Machine-learning estimates for real and hypothetical materials (not simulated directly)

Compound	Theory	Remark	W_sep [J m-2]
bilayer Nb2Te6I	ML-r2SCAN+rVV10	this method failed a lab check	0.309
bilayer SnBr4O12	ML-r2SCAN+rVV10	this method failed a lab check	0.456
two-layer Mn2SbTe2	ML-r2SCAN+rVV10	this method failed a lab check	0.441
two-layer NbRhSe4	ML-r2SCAN+rVV10	this method failed a lab check	0.354